{"formula": "Ca4Al6O13", "sg": "I-43m", "case": "silicon atom occupying an aluminum lattice site, in the growth that favours it most", "xc": "ML-r²SCAN with HSE06 band edges", "remark": "further charges may be stable", "formation energy ΔEf with the Fermi level at the center of the bandgap [eV]": -1.24}
{"formula": "KBaYSi2O7", "sg": "P21/c", "case": "P on Si's site, in the growth that favours it most", "xc": "ML-r²SCAN with HSE06 band edges", "remark": "further charges may be stable", "formation energy ΔEf with the Fermi level at the center of the bandgap [eV]": -0.14}
{"formula": "Sr3(BO3)P", "sg": "P63/mmc", "case": "germanium atom occupying a boron lattice site, in the growth that favours it most", "xc": "ML-r²SCAN with HSE06 band edges", "remark": "further charges may be stable", "formation energy ΔEf with the Fermi level at the center of the bandgap [eV]": 1.95}
{"formula": "Cu3VOSe3", "sg": "Cm", "case": "interstitial oxygen, in the growth that favours it most", "xc": "ML-r²SCAN with HSE06 band edges", "remark": "further charges may be stable", "formation energy ΔEf with the Fermi level at the center of the bandgap [eV]": 1.92}
{"formula": "Cu2MgSiSe3S", "sg": "Cm", "case": "P on Se's site", "xc": "an ML model of the study of a defect (r²SCAN, against HSE06's band edges)", "remark": "further charges may be stable", "E_form (mid-gap Fermi level, growth conditions favoring the defect) [eV]": 0.86}
{"formula": "MgCd3Te4", "sg": "P-43m", "case": "Li on Cd's site, in the growth that favours it most", "xc": "ML-r²SCAN+rVV10 with HSE06 band edges", "remark": "further charges may be stable", "formation energy ΔEf with the Fermi level at the center of the bandgap [eV]": 0.23}
{"formula": "Ca2LaNbO6", "sg": "Pc", "case": "lithium atom occupying a calcium lattice site, in the growth that favours it most", "xc": "ML-r²SCAN with HSE06 band edges", "remark": "further charges may be stable", "formation energy ΔEf with the Fermi level at the center of the bandgap [eV]": 0.09}
{"formula": "AgBiSe2", "sg": "R-3m", "case": "tin atom occupying a bismuth lattice site, in the growth that favours it most", "xc": "ML-r²SCAN with HSE06 band edges", "remark": "further charges may be stable", "formation energy ΔEf with the Fermi level at the center of the bandgap [eV]": 0.28}
{"formula": "Ba4Nb2TeO12", "sg": "R3m", "case": "sodium atom occupying a barium lattice site, in the growth that favours it most", "xc": "ML-r²SCAN with HSE06 band edges", "remark": "further charges may be stable", "formation energy ΔEf with the Fermi level at the center of the bandgap [eV]": 0.51}
{"formula": "Ag2CdSnSe4", "sg": "I-42m", "case": "missing tin atom, in the growth that favours it most", "xc": "ML-r²SCAN with HSE06 band edges", "remark": "further charges may be stable", "formation energy ΔEf with the Fermi level at the center of the bandgap [eV]": 2.34}
{"formula": "GaScN2", "sg": "Pmc21", "case": "missing nitrogen atom, in the growth that favours it most", "xc": "ML-r²SCAN with HSE06 band edges", "remark": "further charges may be stable", "formation energy ΔEf with the Fermi level at the center of the bandgap [eV]": 1.33}
{"formula": "Cd3BeS4", "sg": "I-42m", "case": "lithium atom occupying a beryllium lattice site", "xc": "an ML model of the study of a defect (r²SCAN, against HSE06's band edges)", "remark": "further charges may be stable", "E_form (mid-gap Fermi level, growth conditions favoring the defect) [eV]": 0.23}